Rough figures, taken from calculations and perturbed at random

When a defect pair of Zr substituting for Hf and Sr substituting for Hf in m-hafnia is calculated with approximate HSE06 (remark: the host may rearrange around Sr_Hf(0)), the E_b (neutral defects, energy cost of separating the pair) is -0.77 eV.